Rough figures, taken from calculations and perturbed at random.

In the case of AlAs/In0.25Al0.75As on GaAs(001), the VBO (first layer relative to the second layer) from approximate HSE06 with spin–orbit coupling is about -0.24 eV.
With approximate dielectric-dependent hybrid with spin–orbit coupling, the VBO (first layer relative to the second layer) for the β-Ga<sub>2</sub>O<sub>3</sub>/β-Al<sub>1.25</sub>In<sub>0.25</sub>Ga<sub>0.5</sub>O<sub>3</sub> heterojunction, pseudomorphic on β-Al<sub>1.25</sub>In<sub>0.25</sub>Ga<sub>0.5</sub>O<sub>3</sub>(001) (remark: this method failed a lab check: barrier for holes) is 0.15 eV.
The approximate HSE06 with spin–orbit coupling result for the VBO (first layer relative to the second layer) of AlAs0.4375Sb0.5625/Zn0.625Cd0.125Mg0.25S0.3125Te0.6875 on InAs(110) is 0.61 eV.
Modelling the CdSe<sub>0.875</sub>Te<sub>0.125</sub>/AlAs<sub>0.0625</sub>Sb<sub>0.9375</sub> heterojunction, pseudomorphic on InAs(110) with approximate HSE06 with spin–orbit coupling, one finds that the VBO (first layer relative to the second layer) is about -0.84 eV.
